## SnSe (010) [Cmcm]/LiTaO3 (11-20) stack
ML-r²SCAN+rVV10 results
remark: this method failed a lab check
ideal work of separation (W_sep): 0.44 J m⁻²

## CsAgMoS4 [P4/n]
ML-r²SCAN+rVV10 results
estimated energy band gap: 1.39 eV

## Cs16TiSi7Se8S16 [Cm]
ML-HSE06 results
estimated energy band gap: 3.07 eV

## amorphous Si80P10Mg10 oxide
ML-r2SCAN results
remark: a learned potential made the glass
static dielectric constant: 4.28

## SrY6Se2S7 [P-6m2]
ML-HSE06 results
estimated energy band gap: 0.00 eV

## SrAgSeF [P4/nmm]
ML-r2SCAN results
electron effective mass: 0.30 m_e

## PdZrSe [P4/nmm], (001) surface
ML-PBEsol results
γ_surf: 0.31 J m⁻²

## Ga4Fe14CoGeIr2 [P4/nmm]
ML-r2SCAN results
B0: 171 GPa

## K4ZrBe3Cu6Sn3Te16 [I-42m], Sb on Sn's site
ML-r²SCAN+rVV10 with HSE06 band edges results
remark: further charges may be stable
transition level ε(0/1-) measured from the VBM: 0.77 eV

## ordered CuAlTe0.5Se1.5 [C2], Mg dopant on an Al site (Mg_Al), in the growth that favours it most
ML-r²SCAN with HSE06 band edges results
remark: further charges may be stable
formation energy (EF = Eg/2): 0.28 eV

## C11H15NO2 [P21]
ML-r²SCANh results
high-frequency relative permittivity: 2.57

## ordered Ga0.5Al0.5P [I-42d], at 300 K
ML-r2SCAN results
kL (no isotope scattering): 48 W m⁻¹ K⁻¹